Rough figures, taken from calculations and perturbed at random

compound  symmetry  system  functional  remark  result
diamond (C)  -  $\mathrm{V_{C}}$-$\mathrm{Sn_{C}}$  approximate HSE  -  binding energy (($\mathrm{Sn_{C}}$–$\mathrm{V_{C}}$)$^{×}$ formed from $\mathrm{Sn_{C}}^{×}$ + $\mathrm{V_{C}}^{×}$, positive = bound) 9.59 eV
4H-SiC  -  $\mathrm{Ge_{Si}}$-$\mathrm{Be_{Si}}$  approximate HSE  -  binding energy (Fermi level in the middle of the gap, positive = bound) 0.21 eV
wurtzite GaN  -  $\mathrm{Sn_{Ga}}$-$\mathrm{Li_{Ga}}$  approximate HSE  -  ε(0/-1) − E$_{v}$ 0.61 eV
diamond cubic Si  -  $\mathrm{V_{Si}}$-$\mathrm{Sb_{Si}}$  approximate HSE  at or just beyond a band edge in HSE06  ε(+2/+1) − E$_{v}$ 0.02 eV
B4 ZnO  -  $\mathrm{Li_{Zn}}$-$\mathrm{Cu_{Zn}}$  approximate HSE  a level of Li_Zn(0) may be missing; Li_Zn probably holds its hole too weakly here  binding energy (Fermi level at the valence band maximum, positive = bound) 0.6 eV
α-Al2O3  R-3c  Ge on Al's site next to Mg on Al's site  approximate HSE  -  binding energy (($\mathrm{Ge_{Al}}$–$\mathrm{Mg_{Al}}$)′′ formed from $\mathrm{Ge_{Al}}$′ + $\mathrm{Mg_{Al}}$′, positive = bound) -0.54 eV
cubic Sc2O3  Ia-3  Al on Sc's site next to a vacancy of Sc  approximate HSE  the host may rearrange around Al_Sc–v_Sc(+2); the host may rearrange around v_Sc(+2); a lower state of v_Sc(+2) may be missing  binding energy (Fermi level at the host's own trapped hole's level, positive = bound) 0.54 eV
rutile TiO$_{2}$  P4$_{2}$/mnm  $\mathrm{Nb_{Ti}}$-$\mathrm{Al_{Ti}}$  approximate HSE  sensitive to the host's soft mode  binding energy (Fermi level in the middle of the gap, positive = bound) -0.05 eV
Ge-I  -  $\mathrm{H_{i}}$-$\mathrm{C_{Ge}}$  approximate HSE  -  binding energy (neutral defects, positive = bound) 1.88 eV
beta-Si$_{3}$N$_{4}$  -  $\mathrm{Hf_{Si}}$-$\mathrm{Hf_{Si}}$  approximate HSE  -  binding energy (($\mathrm{Hf_{Si}}$–$\mathrm{Hf_{Si}}$)′ formed from $\mathrm{Hf_{Si}}$′ + $\mathrm{Hf_{Si}}^{×}$, positive = bound) 0.56 eV
bulk 2H-MoS$_{2}$  P6$_{3}$/mmc  interstitial Zn diffusion, net charge 0  approximate r²SCAN  -  energy barrier for migration within the (0 0 1) plane 1.32 eV
baddeleyite-type HfO$_{2}$  -  $\mathrm{Ta_{Hf}}$-$\mathrm{La_{Hf}}$  approximate HSE  the host may rearrange around La_Hf–Ta_Hf(+2)  ε(+2/+1) − E$_{v}$ 0.14 eV
MgO (magnesium oxide)  Fm-3m  $\mathrm{Ti_{Mg}}$-$\mathrm{B_{Mg}}$  approximate HSE  B_Mg–Ti_Mg can rearrange into a lower defect  binding energy (($\mathrm{B_{Mg}}$–$\mathrm{Ti_{Mg}}$)′ formed from $\mathrm{B_{Mg}}$′ + $\mathrm{Ti_{Mg}}^{×}$, positive = bound) 0.15 eV
tetragonal SrTiO$_{3}$  I4/mcm  interstitial Au diffusion, singly positive  approximate r²SCAN  -  energy barrier for three-dimensional migration 1.77 eV
zinc-blende GaP  F-43m  $\mathrm{V_{Ga}}$-$\mathrm{Zn_{Ga}}$  approximate HSE  Zn_Ga–v_Ga can rearrange into a lower defect; v_Ga can rearrange into a lower defect  binding energy (Fermi level at the conduction band minimum, positive = bound) -0.97 eV
argutite (GeO$_{2}$)  -  $\mathrm{Si_{Ge}}$-$\mathrm{N_{O}}$  approximate HSE  N_O–Si_Ge(+5) may not be converged; N_O(+5) can rearrange into a lower defect; N_O(+5) may not be converged; the host may rearrange around N_O(+5)  binding energy (($\mathrm{N_{O}}$–$\mathrm{Si_{Ge}}$)$^{•••••}$ formed from $\mathrm{N_{O}}^{•••••}$ + $\mathrm{Si_{Ge}}^{×}$, positive = bound) 1.61 eV
alpha-quartz SiO$_{2}$  P3$_{2}$21  $\mathrm{V_{O}}$-$\mathrm{Ge_{Si}}$  approximate HSE  the host may rearrange around Ge_Si–v_O(-2)  E$_{c}$ − ε(-1/-2) 0.36 eV
c-In$_{2}$O$_{3}$  -  $\mathrm{Hf_{In}}$-$\mathrm{C_{O}}$  approximate HSE  the host may rearrange around C_O–Hf_In(+5); C_O–Hf_In(+5) may not be converged; the host may rearrange around C_O(+4)  binding energy (($\mathrm{C_{O}}$–$\mathrm{Hf_{In}}$)$^{•••••}$ formed from $\mathrm{C_{O}}^{••••}$ + $\mathrm{Hf_{In}}^{•}$, positive = bound) -1.48 eV
zinc-blende InP  F-43m  $\mathrm{V_{In}}$-mediated $\mathrm{Y_{In}}$ diffusion, triply negative  approximate r²SCAN  -  energy barrier for three-dimensional migration 1.61 eV
InGaZnO$_{4}$ (indium gallium zinc oxide)  P2/m  $\mathrm{V_{O}}$-$\mathrm{N_{O}}$, ordered arrangement of the alloy atoms  approximate HSE  -  binding energy (neutral defects, positive = bound) 1.02 eV
Au  Fm-3m  Ta migration by the vacancy mechanism, fcc, on Au's site, paired with a vacancy of Au  approximate r²SCAN  -  energy barrier for three-dimensional migration 2.05 eV
bixbyite Y$_{2}$O$_{3}$  Ia-3  interstitial Co diffusion, singly positive, unpaired electrons: 2  approximate r²SCAN  -  energy barrier for three-dimensional migration 1.41 eV
zinc-blende AlAs  F-43m  $\mathrm{Si_{Al}}$ defect  approximate HSE  at or just beyond a band edge in HSE06  ε(+1/-1) − E$_{v}$ 2.16 eV
zinc-blende GaAs  -  $\mathrm{Cu_{Ga}}$-$\mathrm{C_{As}}$  approximate HSE  -  binding energy (($\mathrm{C_{As}}$–$\mathrm{Cu_{Ga}}$)′ formed from $\mathrm{C_{As}}$′ + $\mathrm{Cu_{Ga}}^{×}$, positive = bound) -0.41 eV
HfSiO4  I41/amd  B on Si's site next to a vacancy of O  approximate HSE  B_Si–v_O(-4) has rearranged away from the named sites; some electrons of B_Si–v_O(-4) may be the host's own; B_Si–v_O(-4) may not be converged; B_Si–v_O(-5) has rearranged away from the named sites; some electrons of B_Si–v_O(-5) may be the host's own; B_Si–v_O(-5) may not be converged  ε(-4/-5) − E$_{v}$ 6.61 eV
ordered ferroelectric Hf$_{0.5}$Zr$_{0.5}$O$_{2}$  Pc  interstitial Ga diffusion, singly positive  approximate r²SCAN  -  ΔE$_{m}$ ([1 0 0] direction) 0.85 eV
zinc-blende ZnS  F-43m  $\mathrm{V_{Zn}}$-$\mathrm{V_{S}}$  approximate HSE  -  binding energy (($\mathrm{V_{S}}$–$\mathrm{V_{Zn}}$)′′ formed from $\mathrm{V_{S}}^{×}$ + $\mathrm{V_{Zn}}$′′, positive = bound) 0.95 eV
zircon (ZrSiO$_{4}$)  -  $\mathrm{Y_{Zr}}$-$\mathrm{La_{Zr}}$  approximate HSE  -  ε(0/-1) − E$_{v}$ 0.86 eV
w-AlN  -  $\mathrm{H_{i}}$-$\mathrm{Ti_{Al}}$  approximate HSE  -  binding energy (($\mathrm{Ti_{Al}}$–$\mathrm{H_{i}}$)$^{••}$ formed from $\mathrm{Ti_{Al}}^{•}$ + $\mathrm{H_{i}}^{•}$, positive = bound) -0.34 eV
2H-WS$_{2}$  P6$_{3}$/mmc  $\mathrm{V_{W}}$-$\mathrm{V_{W}}$  approximate HSE  the host may rearrange around v_W–v_W(-1)  ε(0/-1) − E$_{v}$ 0.97 eV
rhombohedral LaAlO$_{3}$  R-3c  $\mathrm{N_{O}}$-$\mathrm{Ca_{La}}$  approximate HSE  Ca_La–N_O(+6) may not be converged  binding energy (($\mathrm{Ca_{La}}$–$\mathrm{N_{O}}$)$^{••••••}$ formed from $\mathrm{Ca_{La}}^{•}$ + $\mathrm{N_{O}}^{••••}$ + h⁺, positive = bound) 1.93 eV
bcc Ta  Im-3m  $\mathrm{V_{Ta}}$-mediated $\mathrm{Sn_{Ta}}$ diffusion  approximate r²SCAN  -  energy barrier for three-dimensional migration 0.63 eV